According to ML-r2SCAN+rVV10 with HSE06 band edges, cubic MgS(100) on a tetragonal Pb2ZrTiO6(110) [perovskite (100)] substrate has a VBO (MgS − Pb2ZrTiO6) of 0.81 eV. At the ML-r2SCAN+rVV10 with HSE06 band edges level, trigonal Ge2As2Te5(0001) on a hexagonal GaS(0001) substrate shows a VBO (Ge2As2Te5 − GaS) of 1.38 eV. At the ML-r2SCAN+rVV10 with HSE06 band edges level, Fd-3m La2Zr2O7(110) on P-3m1 La2O3(0001) shows a VBO (La2Zr2O7 − La2O3) of -0.38 eV. According to ML-r2SCAN+rVV10 with HSE06 band edges, orthorhombic GeS(001) on a tetragonal TeO2(100) substrate has a VBO (GeS − TeO2) of 1.77 eV. According to ML-r2SCAN+rVV10 with HSE06 band edges, Ibam SiSe2(010) on P63/m Si3N4(10-10) has a VBO (SiSe2 − Si3N4) of -0.17 eV. According to ML-r2SCAN+rVV10 with HSE06 band edges, orthorhombic SnS(100) on a tetragonal SnO2(100) substrate has a VBO (SnS − SnO2) of 3.27 eV. At the ML-r2SCAN+rVV10 with HSE06 band edges level, ilmenite-type CaSnO3(0001) on a cubic GaSb(110) substrate shows a VBO (CaSnO3 − GaSb) of -2.02 eV. According to ML-r2SCAN+rVV10 with HSE06 band edges, trirutile MgSb2O6(101) on a tetragonal MgAs4(100) substrate has a VBO (MgSb2O6 − MgAs4) of -2.91 eV. According to ML-r2SCAN+rVV10 with HSE06 band edges, monoclinic Sc2Si2O7(010) on a rhombohedral CaPtF6(01-12) substrate has a VBO (Sc2Si2O7 − CaPtF6) of 0.98 eV. At the ML-r2SCAN+rVV10 with HSE06 band edges level, Pnma CaMnO3(010) on R-3m Ba2PCl(10-14) shows a VBO (CaMnO3 − Ba2PCl) of -1.78 eV. According to ML-r2SCAN+rVV10 with HSE06 band edges, cubic BP(111)B on an orthorhombic MgTe2O5(010) substrate has a VBO (BP − MgTe2O5) of 0.88 eV. According to ML-r2SCAN+rVV10 with HSE06 band edges, M-LiTa3O8(010) on a tetragonal SnF4(001) substrate has a VBO (LiTa3O8 − SnF4) of 3.06 eV. According to ML-r2SCAN+rVV10 with HSE06 band edges, tetragonal Nd2O2Te(103) on a cubic CoCr2O4(110) substrate (remark: 4f levels left out) has a VBO (Nd2O2Te − CoCr2O4) of 1.24 eV. At the ML-r2SCAN+rVV10 with HSE06 band edges level, hexagonal CdSe(0001)B on a rhombohedral Sb2Te3(0001) substrate shows a VBO (CdSe − Sb2Te3) of -0.43 eV. According to ML-r2SCAN+rVV10 with HSE06 band edges, rhombohedral RbIO3(11-20) on a cubic PbS(111) substrate has a VBO (RbIO3 − PbS) of -2.83 eV. At the ML-r2SCAN+rVV10 with HSE06 band edges level, zircon-type HfSiO4(100) on a trigonal CdAs2O6(10-10) substrate shows a VBO (HfSiO4 − CdAs2O6) of 0.58 eV. At the ML-r2SCAN+rVV10 with HSE06 band edges level, monoclinic PrCuS2(001) on a hexagonal MoTe2(0001) substrate (remark: 4f levels left out) shows a VBO (PrCuS2 − MoTe2) of -0.37 eV. At the ML-r2SCAN+rVV10 with HSE06 band edges level, cubic CuI(111)A on a tetragonal Zr3GeO8(001) substrate shows a VBO (CuI − Zr3GeO8) of 3.82 eV. According to ML-r2SCAN+rVV10 with HSE06 band edges, tetragonal CuGaTe2(110) on a hexagonal MoTe2(0001) substrate has a VBO (CuGaTe2 − MoTe2) of 0.19 eV. At the ML-r2SCAN+rVV10 with HSE06 band edges level, tetragonal Y2Ge2O7(001) on a cubic InP(111)B substrate, fit 2 shows a VBO (Y2Ge2O7 − InP) of -3.33 eV. According to ML-r2SCAN+rVV10 with HSE06 band edges, zircon-type TbAsO4(100) on a hexagonal CdSe(10-10) substrate (remark: 4f levels left out) has a VBO (TbAsO4 − CdSe) of -3.03 eV. According to ML-r2SCAN+rVV10 with HSE06 band edges, chalcopyrite-type ZnSnSb2(110) on a tetragonal LaCuOSe(100) substrate has a VBO (ZnSnSb2 − LaCuOSe) of 0.80 eV. At the ML-r2SCAN+rVV10 with HSE06 band edges level, Fm-3m NaCl(100) on P4/nmm LaOF(001) shows a VBO (NaCl − LaOF) of -1.34 eV. According to ML-r2SCAN+rVV10 with HSE06 band edges, rhombohedral NaInS2(10-11) on a monoclinic Bi2Se3O10(110) substrate has a VBO (NaInS2 − Bi2Se3O10) of 1.67 eV.